A machine-learned model estimated all of the following values to approximate the stated functional; they are not calculations or measurements. Some random noise has been added.

In the case of one oxygen atom in an interstitial position where Gd$_3$Si$_5$ meets germanium(100) (remark: an idealized interface), the energy of segregation (dopant at the optimal interface site minus dopant in the semiconductor) from ML-estimated DFT-r2SCAN is about -3.0 eV.
This section concerns an extra lithium atom between lattice sites located at the SiGe(110)/trimolybdenum silicide (A15) boundary (remark: an idealized interface), whose best-site segregation energy in ML-estimated DFT-r2SCAN is about -0.6 eV.
The ML-estimated DFT-r2SCAN result for the interfacial segregation energy (energy at the preferred interface site, taking the semiconductor interior as zero) of an interstitial cobalt atom at the interface of cobalt disilicide (fluorite type) on silicon(111) (remark: an idealized interface) is about -2.71 eV.
The entry for one nitrogen atom in place of a host Si atom at the boundary between silicon(100) and a film of amorphous Sc$_{0.9}$Hf$_{0.1}$O$_{1.55}$ (remark: an idealized interface; a learned potential made the glass) records the ML-estimated DFT-r2SCAN interfacial segregation energy as about -2.47 eV.
Using ML-estimated DFT-r2SCAN, we find that the minimum segregation energy (interface minus semiconductor interior, at the most favourable site) for a substitutional phosphorus atom placed at the ScPd$_3$-on-silicon(100) interface (remark: an idealized interface) is -0.4 eV.
In the ML-estimated DFT-r2SCAN description of silver (fcc) on silicon(110) with a single niobium interstitial at the interface (remark: an idealized interface), the minimum segregation energy (interface minus semiconductor interior, at the most favourable site) is -1.8 eV.
Note that the ML-estimated DFT-r2SCAN segregation energy (energy change on moving the dopant from inside the semiconductor to its most stable interface site) for the lanthanum monogermanide (relaxed from COD 7222537)/germanium(110) interface with one oxygen atom in an interstitial position (remark: an idealized interface) is -3.7 eV.
For indium on a host lattice site at an interface site in the yttrium/SiGe(100) stack (remark: an idealized interface), ML-estimated DFT-r2SCAN gives the best-site segregation energy as -1.15 eV.
Using ML-estimated DFT-r2SCAN, we find that the segregation energy (dopant energy at the best interface site minus that inside the semiconductor) for an extra platinum atom between lattice sites at an interface site in the TiPt$_8$/silicon(110) stack (remark: an idealized interface) is about -2.6 eV.
